# Estimates from a network trained on simulations for known or invented materials (not first-principles results)

formula	space group	case	theory	remark	result
Cs3Lu2NiSb2S2	I4/mmm	-	ML-HSE06	-	estimated energy band gap 0.21 eV
triclinic SrSc2Si3O10	P-1, triclinic	Mg_Sc center	ML-r2SCAN with HSE06 band edges	further charges may be stable	acceptor ionization energy (0/-1) 1.56 eV